Machine-learning estimates for real and hypothetical materials:

WIr$_3$ (space group No. 194)
functional: ML-PBEsol with spin–orbit coupling
resistivity ρ at 300 K: 19 micro-ohm cm

NiCrO (space group P21/c)
functional: ML-PBEsol
resistivity ρ at 300 K: 82 micro-ohm cm

HoMgB$_4$ (space group No. 191)
functional: ML-r2SCAN
resistivity ρ at 300 K: 12 micro-ohm cm

GdNb$_{10}$Zn$_3$Pd (space group No. 10)
functional: ML-PBEsol
resistivity ρ at 300 K: 63 micro-ohm cm